Task: estimate the ML-r²SCAN with HSE06 band edges result for a potassium interstitial in AlNaK2H6 (No. 166) (remark: further charges may be stable).
Answer: transition level above valence band (+1/0) 3.62 eV

Q: What does ML-r²SCAN with HSE06 band edges give for an antimony-on-gallium antisite defect in Ga2SbP (No. 115) (remark: further charges may be stable)?
A: The transition level above valence band (+1/0) is 0.62 eV.

Task: estimate the ML-HSE06 hybrid DFT result for interstitial Ca in K2CaEuSb2 (P-4m2) (remark: further charges may be stable).
Answer: transition level above valence band (+1/0) 1.75 eV

Task: estimate the ML-r²SCAN with HSE06 band edges result for rhodium substituting for thulium in MgSnTm2O6 (No. 148) (remark: further charges may be stable; 4f levels left out).
Answer: transition level above valence band (+1/0) 1.39 eV

Q: What does ML-HSE06 hybrid DFT give for an oxygen interstitial in yttrium sesquioxide (No. 206) (remark: further charges may be stable)?
A: The transition level above valence band (+1/0) is 0.67 eV.

Task: estimate the ML-HSE06 hybrid DFT result for Se on Sb's site in Sb2SeS2 (P21/c) (remark: further charges may be stable).
Answer: transition level above valence band (+1/0) 0.88 eV

Task: estimate the ML-r²SCAN+rVV10 with HSE06 band edges result for indium substituting for cadmium in CdCu2GeTeSe3 (No. 8) (remark: further charges may be stable).
Answer: transition level above valence band (+1/0) 0.78 eV

Q: What does ML-r²SCAN+rVV10 with HSE06 band edges give for manganese substituting for magnesium in Cd2HgMgSe4 (No. 121) (remark: further charges may be stable)?
A: The transition level above valence band (+1/0) is 0.17 eV.